C13H14N2O (P-1), Cl on O's site
functional: ML-HSE
remark: further charges may be stable
transition level above valence band (+1/0): 1.52 eV

Ag2HgSnS2Se2 (C2), neutral Se vacancy, Se-rich
functional: ML-r2SCAN+rVV10
formation energy: 1.38 eV

a-SiO<sub>2</sub>/a-HfO<sub>2</sub> heterostructure with a ternary oxide interlayer of 75 cation% Ta and 25 cation% In
functional: ML-r²SCAN
remark: a learned potential made the glass; this method failed a lab check; the HfO2 is largely crystalline
threshold shift: -0.159 V

MgLaAlSiO6 (C2), at 300 K
functional: ML-r²SCAN
isotopically pure lattice thermal conductivity: 5.3 W/(m K)